ML estimates for possibly hypothetical materials

1. CaB2GeO6 in C2/c, no. 15: ML-DFT-HSE06 estimated band gap Eg 6.14 eV
2. MgZrAs2Te2 in Imm2, no. 44: ML-DFT-HSE06 estimated band gap Eg 0.08 eV
3. Rb2PbSnBr6 (rubidium lead tin bromide) in P2_1/c, no. 14: ML-DFT-HSE06 estimated band gap Eg 2.05 eV
4. CrPbTaO6 (chromium lead tantalum oxide) in Pc, no. 7: ML-DFT-HSE06 estimated band gap Eg 2.30 eV
5. Cs2Li7Sb3 in R3m: ML-DFT-HSE06 estimated band gap Eg 1.28 eV
6. Tutton's salt K2Zn(SO4)2·6H2O: ML-DFT-HSE06 estimated band gap Eg 6.91 eV
7. NaAlAs2S5 in P1, no. 1: ML-DFT-HSE06 estimated band gap Eg 2.42 eV
8. Fr2AgMoCl3F3 in I4/mmm, no. 139: ML-DFT-HSE06 estimated band gap Eg 3.55 eV
9. NaLiPaSe3 (sodium lithium protactinium selenide) in P1, no. 1: ML-DFT-HSE06 estimated band gap Eg 2.24 eV
10. BaZrH2Cl8 in P-1, no. 2: ML-DFT-HSE06 estimated band gap Eg 4.72 eV
11. Sr15Ge5Te8S12 in P6_3/mmc, no. 194: ML-DD-RSH-CAM with spin-orbit coupling estimated band gap Eg 1.93 eV
12. Na2TiV2S6 (sodium titanium vanadium sulfide) in C2/m, no. 12: ML-DFT-HSE06 estimated band gap Eg 1.17 eV
13. Bi3SbTe6 in R3m: ML-DFT-HSE06 estimated band gap Eg 0.63 eV
14. ScY2Te4 (scandium yttrium telluride) in Cmcm, no. 63: ML-DFT-HSE06 estimated band gap Eg 0.00 eV
15. Cu8CoSi3O16 in P-4m2, no. 115: ML-DFT-HSE06 estimated band gap Eg 2.70 eV
16. Ag2ZnSiTeSe3 in Pbcn: ML-DFT-HSE06 estimated band gap Eg 1.62 eV